Calculated results with some random noise added

formula & system & functional & result \\
\hline
theta-Al2O3 & complex of F substituting for O and Ga on the Al sublattice at nearest-neighbour separation & approximate HSE06 & binding energy for all-neutral constituents 0.87 eV \\
bixbyite In2O3 & first-neighbour pair formed by Mg at a site normally held by In and a single Mg atom replacing In & approximate HSE06 & binding energy with pair and constituents neutral 1.02 eV \\
4H-SiC & nearest-neighbour configuration of the Ti-on-Si substitution and the Be-on-Si substitution & approximate HSE06 & E_C − ε(-1/-2) 2.11 eV \\
wurtzite GaN & nearest-neighbor pair of Si in place of one Ga atom and substitutional Ge on the Ga sublattice & approximate HSE06 & binding energy (positive if they attract) (Ge_Ga(+1) + Si_Ga(+1) → Ge_Ga–Si_Ga(+2)) -1.08 eV \\